Machine-learning estimates, not calculations

With estimated HSE06, we obtain for substitutional Be on the Hf sublattice next to Mg at a Hf site in monoclinic HfO2 (space group P21/c) an energy lowering upon pairing, Be_Hf(0) + Mg_Hf(-2) → Be_Hf–Mg_Hf(-2) of 1.07 eV.